Crystal & Space group & Theory & Formation enthalpy [eV/atom] \\
\hline
triclinic CuZnGaS$_3$ & P$\bar{1}$, #2 & ML-r2SCAN & -0.74 \\
trigonal Sr$_3$ZnHf$_2$O$_9$ & P$\bar{3}$m1, #164 & ML-r2SCAN & -2.98 \\
orthorhombic CaCo$_2$Ga$_5$ & Immm, #71 & ML-r2SCAN & -0.27 \\
BaSrSc2POF & I4/mmm & ML-r²SCAN+rVV10 & -2.30 \\